Estimates for ideal, clean interfaces

P63mc ZnO(10-10) on P-1 Mg2V2O7(010) by estimated r²SCAN+rVV10 -> work of separation per unit area 1.14 J/m2
LiC(101) (Immm) on top of Li₂S(110) (Fm3̄m) by estimated r²SCAN+rVV10 -> work of separation per unit area 0.48 J/m2
CuAlO₂(011̄2) (R3̄m) on top of LaYO₃(100) (Pnma) by estimated r²SCAN+rVV10 -> work of separation per unit area 1.61 J/m2
P-6m2 GaSe(0001) on R-3m KLaO2(0001) by estimated r²SCAN+rVV10 -> work of separation per unit area 0.2 J/m2
HfTe₃(001) (P2₁/m) on top of Fe₃Si(100) (Fm3̄m) by estimated r²SCAN+rVV10 -> work of separation per unit area 2.16 J/m2
TbZn(111) (Pm3̄m) on top of TiTc(100) (Pm3̄m) by estimated r²SCAN+rVV10 -> work of separation per unit area 3.81 J/m2
PbTe(110) (Fm3̄m) on top of SnO₂(110) (P4₂/mnm) by estimated r²SCAN+rVV10 -> work of separation per unit area 0.96 J/m2
Pnma Sr2Si(100) on R-3c Fe2O3(10-11) by estimated r²SCAN+rVV10 -> work of separation per unit area 2.59 J/m2